Machine-learning estimates, not calculations

Crystal & System & Method & Migration barrier [eV] \\
\hline
4H-silicon carbide & V_Si-mediated Sn_Si diffusion, 1+ charge state & surrogate r²SCAN & 6.53 \\